ML estimates for materials that may not exist

| Formula | Space group | Method | Result |
|---|---|---|---|
| MgHgI2 | R-3m | ML-hybrid DFT (HSE06) | electronic permittivity 4.6 |
| K2GaAlS4 | I-4 | ML-r²SCAN and r²SCAN+rVV10 | electronic permittivity 4.0 |
| Be2K2O15Si6 | Cmc21, orthorhombic | ML-hybrid DFT (HSE06) | electronic permittivity 2.3 |
| K2Te3Zr | Cmce, orthorhombic | ML-DFT (r2SCAN) | electronic permittivity by r2SCAN 6.6 |
| Cs3KO5Sb2 | C2/m, monoclinic | ML-DFT (r2SCAN) | electronic permittivity 3.2 |
| As2Fe3O16P2Zn3 | P21/c, monoclinic | ML-DFT (r2SCAN) | electronic permittivity 3.5 |
| Al2BMn3O11Ti | Pnma, orthorhombic | ML-hybrid DFT (HSE06) | electronic permittivity 4.2 |
| TmOBr | R-3m | ML-DFT (r2SCAN) | electronic permittivity by r2SCAN 3.8 |
| CoO6P2Zn2 | P-1, triclinic | ML-hybrid DFT (HSE06) | electronic permittivity 3.2 |
| Fe3O8SbZn2 | C2/m, monoclinic | ML-r²SCAN+U and HSE06 | electronic permittivity 4.9 |
| CeO4Ru | Pmc21, orthorhombic | ML-PBE0 | electronic permittivity 9 |
| O3SbSr | P21/c, monoclinic | ML-HSE06, on the structure from PBE0 | electronic permittivity in HSE06 4.9 |
| BeCa3Gd2O12Ta2 | P-1, triclinic | ML-hybrid DFT (HSE06) | electronic permittivity 3.9 |
| Ag3Sc2Te6Y | C2/m, monoclinic | ML-r²SCAN and r²SCAN+rVV10 | electronic permittivity 11 |
| TlAlF4 | Pnma | ML-DFT (r2SCAN) | electronic permittivity by r2SCAN 2.7 |
| SrPa2O6 | P-31m | ML-DFT (r2SCAN) | electronic permittivity by r2SCAN 3.9 |
| Al2Te3Zn | Cmc21, orthorhombic | ML-hybrid DFT (HSE06) | electronic permittivity 7.2 |
| CrS2Tl | R3m, rhombohedral | ML-DFT (r2SCAN) | electronic permittivity 11 |
| CdMnTe3Zn | Cm, monoclinic | ML-hybrid DFT (HSE06) | electronic permittivity 6.8 |
| GaAlSeS | R3m | ML-hybrid DFT (HSE06) | electronic permittivity 5.9 |
| AgNbO3 | R3c | ML-hybrid DFT (HSE06) | electronic permittivity 5.5 |
| Ga2NiO4 | I4/mmm, tetragonal | ML-PBEsol+U | electronic permittivity 4.5 |
| Ca2PdHfO6 | R3 | ML-r²SCAN+U and PBEsol+U | electronic permittivity 6.8 |
| I3Ir | P63/m, hexagonal | ML-hybrid DFT (HSE06) | electronic permittivity 6.2 |
| K3Sb2TaTe16Y6 | R-3m, rhombohedral | ML-r²SCAN and r²SCAN+rVV10 | electronic permittivity 9 |
| Cl6OYb4 | P63mc, hexagonal | ML-hybrid DFT (HSE06) | electronic permittivity 3.6 |
| S2SnSr2Te2 | P21/m, monoclinic | ML-r²SCAN and r²SCAN+rVV10 | electronic permittivity 6.7 |
| Pb2FeO2Cl | Fdd2 | ML-hybrid DFT (HSE06) | electronic permittivity 5.8 |
| F6ReSc | R-3, rhombohedral | ML-r²SCAN+U and PBEsol+U | electronic permittivity 2.6 |
| MgSc3PaTe8 | P4/nbm | ML-r²SCAN and r²SCAN+rVV10 | electronic permittivity 10 |
| Pb3S2Se | Immm, orthorhombic | ML-r²SCAN and r²SCAN+rVV10 | electronic permittivity 15 |
| CoO6Ta2 | P-31m, trigonal | ML-r²SCAN+U and HSE06 | electronic permittivity 4.6 |